Machine-learning estimates, not calculations

Formula; Theory; Remark; Work of separation [J m⁻²]
Ca (111)/YPO4 (100) interface; ML-predicted r²SCAN+rVV10; this method failed a lab check: a work of adhesion's change between two substrates; 1.06